Surrogate-model predictions

{"formula": "Cu3NbSe4(100) covered by AgLaOS(001)", "xc": "ML-predicted r2SCAN+rVV10", "ideal work of separation [J m⁻²]": 1.3}
{"formula": "HfRu(110) covered by NiGe(101)", "xc": "ML-predicted r2SCAN+rVV10", "ideal work of separation [J m⁻²]": 3.7}
{"formula": "V3B4(001) covered by Ag(100)", "xc": "ML-predicted r2SCAN+rVV10", "ideal work of separation [J m⁻²]": 3.5}
{"formula": "Na(110) covered by IrO2(110)", "xc": "ML-predicted r2SCAN+rVV10", "ideal work of separation [J m⁻²]": 2.4}
{"formula": "NbGa3(001) covered by Mg(10-10)", "xc": "ML-predicted r2SCAN+rVV10", "ideal work of separation [J m⁻²]": 2.2}
{"formula": "Sr2TiO4(001) covered by Ir2Si(100)", "xc": "ML-predicted r2SCAN+rVV10", "remark": "this method failed a lab check: work of separation", "ideal work of separation [J m⁻²]": 1.6}
{"formula": "GaF3(01-12) covered by Zr(10-10)", "xc": "ML-predicted r2SCAN+rVV10", "remark": "this method failed a lab check: work of separation", "ideal work of separation [J m⁻²]": 2.7}
{"formula": "DyH2(110) covered by ZrSi(010)", "xc": "ML-predicted r2SCAN+rVV10", "ideal work of separation [J m⁻²]": 1.6}
{"formula": "P4/mmm NbIr(100) on I-4 Zr3Te(110)", "xc": "ML-predicted r2SCAN+rVV10", "ideal work of separation [J m⁻²]": 5.8}
{"formula": "hexagonal Co(10-10) covered by AlB2(10-11)", "xc": "ML-predicted r2SCAN+rVV10", "ideal work of separation [J m⁻²]": 4.2}
{"formula": "P63/mmc Na3P(0001) on R-3c Ga2O3(0001)", "xc": "ML-predicted r2SCAN+rVV10", "ideal work of separation [J m⁻²]": 2.4}
{"formula": "Sc(0001) on Ca-ended CaZrO3(010) (orthorhombic perovskite structure)", "xc": "ML-predicted r2SCAN+rVV10", "remark": "this method failed a lab check: a work of adhesion's change between two substrates", "ideal work of separation [J m⁻²]": 1.6}
{"formula": "Ta2Te3(20-1) covered by TmTl(111)", "xc": "ML-predicted r2SCAN+rVV10", "ideal work of separation [J m⁻²]": 1.4}
{"formula": "RbO(013) covered by Zr2Si(101)", "xc": "ML-predicted r2SCAN+rVV10", "remark": "this method failed a lab check: work of separation", "ideal work of separation [J m⁻²]": 0.7}
{"formula": "Pd2B(110) covered by AuSn(10-11)", "xc": "ML-predicted r2SCAN+rVV10", "ideal work of separation [J m⁻²]": 2.3}
{"formula": "Fm-3m Au(111) on I41/amd ScPO4(100)", "xc": "ML-predicted r2SCAN+rVV10", "remark": "this method failed a lab check: work of separation", "ideal work of separation [J m⁻²]": 0.5}
{"formula": "scheelite-structured SrMoO4(112)/Mg(0001) interface", "xc": "ML-predicted r2SCAN+rVV10", "remark": "this method failed a lab check: a work of adhesion's change between two substrates", "ideal work of separation [J m⁻²]": 0.7}
{"formula": "TiB(101) covered by ErSb(100)", "xc": "ML-predicted r2SCAN+rVV10", "ideal work of separation [J m⁻²]": 2.4}
{"formula": "GeSe(100) covered by NbIr(101)", "xc": "ML-predicted r2SCAN+rVV10", "remark": "this method failed a lab check: work of separation", "ideal work of separation [J m⁻²]": 2}
{"formula": "Gd2BiO2(001) covered by TaSi2(10-10)", "xc": "ML-predicted r2SCAN+rVV10", "ideal work of separation [J m⁻²]": 2.9}
{"formula": "TaN-terminated TaN(11−21) (ε-TaN type)/Ag(001) interface", "xc": "ML-predicted r2SCAN+rVV10", "remark": "this method has passed no lab check, and failed one on pairs that react", "ideal work of separation [J m⁻²]": 2}
{"formula": "NdCd(100) covered by Ti(0001)", "xc": "ML-predicted r2SCAN+rVV10", "ideal work of separation [J m⁻²]": 2.8}
{"formula": "Im-3m Li(110) on R-3m Bi2Te2Se(0001)", "xc": "ML-predicted r2SCAN+rVV10", "remark": "this method failed a lab check: work of separation", "ideal work of separation [J m⁻²]": 1.5}
{"formula": "zircon-structured YPO4(100)/Os(0001) interface", "xc": "ML-predicted r2SCAN+rVV10", "remark": "this method failed a lab check: a work of adhesion's change between two substrates", "ideal work of separation [J m⁻²]": 0.8}